Re: ML-estimated transverse speed of sound of CdInCuS₃
It's 2.08 km/sec.